A fitted model's guesses for materials that may not exist (not simulated directly)

formula & functional & remark & result \\
\hline
junction between K$_{0.5}$Na$_{0.5}$Ta$_{0.5}$Nb$_{0.5}$O$_3$ and YInO$_3$ on a (001) K$_{0.5}$Na$_{0.5}$Ta$_{0.5}$Nb$_{0.5}$O$_3$ substrate & an ML model of a dielectric-dependent hybrid + spin-orbit coupling & this method failed a lab check & VBO (K$_{0.5}$Na$_{0.5}$Ta$_{0.5}$Nb$_{0.5}$O$_3$ − YInO$_3$) -0.19 eV \\
junction between β-(Al$_x$Ga$_{1-x}$)$_2$O$_3$ (x = 0.125) and β-(In$_x$Ga$_{1-x}$)$_2$O$_3$ (x = 0.25) on a (010) β-Al$_{0.75}$In$_{0.5}$Ga$_{0.75}$O$_3$ substrate & an ML model of a dielectric-dependent hybrid + spin-orbit coupling & this method failed a lab check & VBO (β-Al$_{0.25}$Ga$_{1.75}$O$_3$ − β-In$_{0.5}$Ga$_{1.5}$O$_3$) 0.04 eV \\
junction between LaScO$_3$ and LaAl$_x$Sc$_{1-x}$O$_3$ (x = 0.25) on a (001) SrTiO$_3$ substrate & an ML model of a dielectric-dependent hybrid + spin-orbit coupling & this method failed a lab check & VBO (LaScO$_3$ − LaAl$_{0.25}$Sc$_{0.75}$O$_3$) 0.00 eV \\
junction between PbHf$_x$Sn$_{1-x}$O$_3$ (x = 0.75) and AgNbO$_3$ on a (001) BaSnO$_3$ substrate & an ML model of a dielectric-dependent hybrid + spin-orbit coupling & this method failed a lab check & VBO (PbHf$_{0.75}$Sn$_{0.25}$O$_3$ − AgNbO$_3$) -0.06 eV \\
Sr0.5Ca0.5TiO3/BaTiO3 on KNbO3(001) & an ML model of a dielectric-dependent hybrid + spin-orbit coupling & this method failed a lab check & VBO (Sr$_{0.5}$Ca$_{0.5}$TiO$_3$ − BaTiO$_3$) -0.09 eV \\
junction between β-AlGaO$_3$ and β-(In$_x$Ga$_{1-x}$)$_2$O$_3$ (x = 0.25) on a (001) β-AlGaO$_3$ substrate & an ML model of a dielectric-dependent hybrid + spin-orbit coupling & this method failed a lab check & VBO (β-AlGaO$_3$ − β-In$_{0.5}$Ga$_{1.5}$O$_3$) -0.35 eV \\
Sr0.5Pb0.5Zr0.5Sn0.5O3/LaAl0.25Sc0.75O3 on BiAl0.25Sc0.75O3(001) & an ML model of a dielectric-dependent hybrid + spin-orbit coupling & this method failed a lab check & VBO (Sr$_{0.5}$Pb$_{0.5}$Zr$_{0.5}$Sn$_{0.5}$O$_3$ − LaAl$_{0.25}$Sc$_{0.75}$O$_3$) 0.66 eV \\
junction between β-Al$_{1.25}$In$_{0.25}$Ga$_{0.5}$O$_3$ and β-Sc$_2$O$_3$ on a (001) β-Al$_{0.25}$In$_{0.25}$Ga$_{1.5}$O$_3$ substrate & an ML model of a dielectric-dependent hybrid + spin-orbit coupling & this method failed a lab check & VBO (β-Al$_{1.25}$In$_{0.25}$Ga$_{0.5}$O$_3$ − β-Sc$_2$O$_3$) -0.22 eV \\